Machine-learning estimates, not calculations

Al substituting for Si adjacent to Au at a site normally held by Si in diamond cubic Si (space group Fd-3m) was studied in ML-predicted HSE06, where its energy released by the reaction Al_Si(-1) + Au_Si(+1) + h⁺ → Al_Si–Au_Si(+1) equals 1.27 eV.

Within ML-estimated HSE06, Y on the Mo sublattice paired with an empty Mo lattice site at nearest-neighbour distance in 2H-MoS2 (space group P63/mmc) is found to have a binding energy (Fermi level at mid-gap) of 1.06 eV.

Within ML-HSE06, the Be_B-Cu_B pair in BN (space group F-43m) is found to have a pair binding energy at total charge 0 of 0.85 eV.

Within estimated HSE06, the nearest-neighbour configuration of one P atom in place of a host Hf atom and Sr on the Si sublattice in hafnon, HfSiO4 is found to have a binding energy (positive if they attract) (Fermi level at mid-gap) of 2.08 eV.